Neural-network predictions for real and hypothetical materials (not calculations).

1. W3SiN5 [P-6m2, No. 187], tungsten interstitial migration, path: the easiest: ML-r2SCAN on a learned potential's paths migration energy 1.31 eV
2. K3LaAl2P4O16 [P21/c, No. 14], vacancy-mediated aluminum self-diffusion, ion charge: 3, path: the easiest: ML-r2SCAN on a learned potential's paths migration energy 2.31 eV
3. Eu2PdH4 [Pnma, No. 62], vacancy-mediated hydrogen self-diffusion, ion charge: -2, path: the easiest: ML-r2SCAN+rVV10 on a learned potential's paths migration energy 0.53 eV
4. Ti [P6/mmm], Ti migration by the vacancy mechanism, path: the easiest: ML-r2SCAN on a learned potential's paths migration energy 0.51 eV
5. Sc2VGaN [Amm2, No. 38], vacancy-mediated nitrogen self-diffusion, path: the easiest: ML-r2SCAN on a learned potential's paths migration energy 3.01 eV
6. La6Sb3Te2Se [C2/m, No. 12], vacancy-mediated antimony self-diffusion, path: the easiest: ML-r2SCAN on a learned potential's paths migration energy 2.32 eV
7. C13H18N2O7 [P1, No. 1], vacancy-mediated hydrogen self-diffusion, ion charge: 2, path: the easiest: ML-HSE06 on a learned potential's paths migration energy 0.69 eV
8. Ba3Sr2Zn7In5 [Immm], Zn migration by the interstitial mechanism, path: the easiest: ML-r2SCAN on a learned potential's paths migration energy 0.35 eV
9. MgZnNi2S4 [R3m], Zn migration by the interstitial mechanism, charge: 2, path: the easiest: ML-r2SCAN+rVV10 on a learned potential's paths migration energy 0.48 eV
10. ZrRhZn3 [P4/nmm, No. 129], zinc interstitial migration, path: the easiest: ML-r2SCAN on a learned potential's paths migration energy 0.33 eV
11. Ca6Mg3TiIr2O12 [Pm-3m], O migration by the vacancy mechanism, path: the easiest: ML-r2SCAN on a learned potential's paths migration energy 1.92 eV
12. ordered In0.5Ga0.5P [P-4m2, No. 115], indium interstitial migration, ion charge: 3, path: the easiest: ML-HSE06 on a learned potential's paths migration energy 0.84 eV